Output of a DFT surrogate for real and hypothetical materials.

| Crystal | Space group | Case | Method | Remark | Result |
|---|---|---|---|---|---|
| ThOSe | P4/nmm | interstitial Br, in the growth that favours it most | ML-r²SCAN with HSE06 band edges | further charges may be stable | formation energy with Fermi level in mid gap 5.02 eV |
| CdZnTe2 | Cm | fluorine at the tellurium position, growth conditions giving the lowest defect formation energy | ML-r²SCAN+rVV10 with HSE06 band edges | further charges may be stable | formation energy with Fermi level in mid gap 1.52 eV |
| ScSe2 | C2/m | fluorine at the selenium position, growth conditions giving the lowest defect formation energy | ML-r²SCAN with HSE06 band edges | further charges may be stable | formation energy with Fermi level in mid gap 1.15 eV |
| arsenic trioxide | C2/m | oxygen-site vacancy, growth conditions giving the lowest defect formation energy | ML-r²SCAN+rVV10 with HSE06 band edges | further charges may be stable | formation energy with Fermi level in mid gap 1.25 eV |
| K3La2AcTe6 | C2/m | interstitial hydrogen, growth conditions giving the lowest defect formation energy | ML-r²SCAN+rVV10 with HSE06 band edges | further charges may be stable | formation energy with Fermi level in mid gap 1.77 eV |
| K6Na3GaSb4 | P63/mmc | Na vacancy, in the growth that favours it most | ML-r²SCAN+rVV10 with HSE06 band edges | further charges may be stable | formation energy with Fermi level in mid gap 0.44 eV |
| yttrium(III) selenide | C2/m | yttrium-site vacancy, growth conditions giving the lowest defect formation energy | ML-r²SCAN with HSE06 band edges | further charges may be stable | formation energy with Fermi level in mid gap 1.87 eV |
| CaIr2P2 | P3221 | O on P's site, in the growth that favours it most | ML-r²SCAN with HSE06 band edges | further charges may be stable | formation energy with Fermi level in mid gap 3.14 eV |
| Cu2In2SeS3 | C2 | magnesium at the copper position, growth conditions giving the lowest defect formation energy | ML-r²SCAN with HSE06 band edges | further charges may be stable | formation energy with Fermi level in mid gap 0.17 eV |
| CsLaZnSe3 | Cmcm | lanthanum-site vacancy, growth conditions giving the lowest defect formation energy | ML-r²SCAN+rVV10 with HSE06 band edges | further charges may be stable | formation energy with Fermi level in mid gap 1.60 eV |
| NaCuCO3 | P21/c | interstitial Te, in the growth that favours it most | ML-r²SCAN with HSE06 band edges | further charges may be stable | formation energy with Fermi level in mid gap 3.85 eV |
| Pt2HfO6 | Pmn2_1 | arsenic at the oxygen position, growth conditions giving the lowest defect formation energy | ML-r²SCAN with HSE06 band edges | further charges may be stable | formation energy with Fermi level in mid gap 6.02 eV |
| CaMg5Se6 | C2/m | Pm on Mg's site, in the growth that favours it most | ML-r²SCAN+rVV10 with HSE06 band edges | further charges may be stable | formation energy with Fermi level in mid gap -0.42 eV |
| Mg2Al2Se5 | P-3m1 | lithium at the magnesium position, growth conditions giving the lowest defect formation energy | ML-r²SCAN+rVV10 with HSE06 band edges | further charges may be stable | formation energy with Fermi level in mid gap 0.37 eV |
| AgAlS2 | I-42d | F on S's site, in the growth that favours it most | ML-r²SCAN with HSE06 band edges | further charges may be stable | formation energy with Fermi level in mid gap 1.65 eV |
| Ca3SiO | Imma | La on Ca's site, in the growth that favours it most | ML-r²SCAN with HSE06 band edges | further charges may be stable | formation energy with Fermi level in mid gap 0.37 eV |
| Sr3B2S6 | C2/c | chlorine at the sulfur position, growth conditions giving the lowest defect formation energy | ML-r²SCAN with HSE06 band edges | further charges may be stable | formation energy with Fermi level in mid gap 1.43 eV |
| Tl2AlBSe4 | I-4 | thallium-site vacancy, growth conditions giving the lowest defect formation energy | ML-r²SCAN with HSE06 band edges | further charges may be stable | formation energy with Fermi level in mid gap -0.38 eV |
| BaCa2Si3O9 | P-1 | Cd on Ba's site, in the growth that favours it most | ML-r²SCAN with HSE06 band edges | further charges may be stable | formation energy with Fermi level in mid gap 0.69 eV |
| Ga4SnO8 | C2/m | interstitial hydrogen | an ML model of the study of a defect (r²SCAN, against HSE06's band edges) | further charges may be stable | defect's formation energy in mid-gap, under the growth that favours it -0.32 eV |
| Ba4Mg4Ge19 | I-43m | phosphorus at the germanium position | an ML model of the study of a defect (r²SCAN, against HSE06's band edges) | further charges may be stable | defect's formation energy in mid-gap, under the growth that favours it 0.21 eV |
| Pb2GeS4 | Pnma | sulfur antisite on the germanium site, growth conditions giving the lowest defect formation energy | ML-r²SCAN with HSE06 band edges | further charges may be stable | formation energy with Fermi level in mid gap 1.67 eV |
| scandium vanadate | P2_1/c | oxygen-site vacancy, growth conditions giving the lowest defect formation energy | ML-r²SCAN with HSE06 band edges | further charges may be stable | formation energy with Fermi level in mid gap 0.63 eV |
| TiHf2O6 | C2/c | oxygen-site vacancy, growth conditions giving the lowest defect formation energy | ML-r²SCAN with HSE06 band edges | further charges may be stable | formation energy with Fermi level in mid gap -0.90 eV |